# Output of a DFT surrogate (not calculations)

According to ML-r²SCAN+rVV10 with HSE06 band edges, TlBiTe2 (0001) [R-3m] deposited on CsS (101) [Immm] has a barrier height for holes going from TlBiTe2 to CsS of 0.68 eV.
At the ML-DFT (r2SCAN) level, SrAl2O4 [Pnma] shows a low-frequency dielectric constant of 12.2.
According to ML-DFT (r2SCAN), V(O)^{0} in Li24Sn8O33 [Amm2, no. 38] (in the oxygen-rich limit) has an E_f of 0.26 eV.
At the ML-HSE06 + spin-orbit coupling level, the AlAs1−xSbx (x = 0.125)/Al0.125Ga0.875As0.75Sb0.25 heterojunction, (001) orientation, at the in-plane lattice constant of AlAs (remark: this method failed a lab check) shows a barrier height for holes going from AlAs0.875Sb0.125 to Al0.125Ga0.875As0.75Sb0.25 of -0.62 eV.
According to ML-DFT (r2SCAN), the (310) face of columbite CaNb2O6 has a VBM depth below vacuum of 7.29 eV.
According to ML-DFT (r2SCAN), CsTlSnSe2 [C2/m, no. 12] has a low-frequency dielectric constant of 15.9.
At the ML-r²SCAN+rVV10 level, amorphous In62Mo21Si17 oxide (remark: a learned potential made the glass) shows a Young modulus of 84 GPa.
At the ML-r²SCAN+rVV10 level, Ir (111)/NaTaO3 (010) (orthorhombic perovskite structure) (remark: this method failed a lab check) shows a work of separation W_sep of 0.68 J/m².
According to ML-hybrid DFT (HSE06), Be2SnSiP4 [I-42m, no. 121] has a predicted band gap of 1.42 eV.
At the ML-r²SCAN+U, with HSE06's ε∞ level, NiSc2O4 [P21/c] shows a low-frequency dielectric constant of 16.8.
According to ML-DFT (r2SCAN), Mn2Au6In [C2/m, no. 12] has a Drude plasma energy ħΩ_p of 5.24 eV.
According to ML-r²SCAN with HSE06 band edges, N(O) in CaZnSi2O6 [C2/c, no. 15] (growth conditions giving the lowest defect formation energy) (remark: further charges may be stable) has a midgap formation energy of 1.50 eV.
At the ML-r²SCAN with HSE06's shift level, Si–B–Al–O glass (17.9 at.% Si, 13.5 at.% B, 5.1 at.% Al and 63.6 at.% O) (remark: a learned potential made the glass; this method failed a lab check) shows a predicted Eg (Tauc) of 7.59 eV.
According to ML-DFT-PBEsol, BaCa14La [C222_1, no. 20] has a compression modulus of 16.5 GPa.
At the ML-r²SCAN+rVV10 level, K2Zr3In2Ag2Cl18 [P-31c] shows a me* of 7.1 m_0.
At the ML-r²SCAN, quasi-harmonic to first order level, Sc2GeO5 [C2/c] shows a r²SCAN orientation-averaged coefficient of linear thermal expansion at 300 K of 4.1 ×10⁻⁶ K⁻¹.